| Crystal | Space group | Functional | Conduction-band effective mass [m_e] |
|---|---|---|---|
| tetragonal Ra₂Cu₃O₄F₂ | I4/mmm | ML-DFT (r2SCAN) | 1.02 |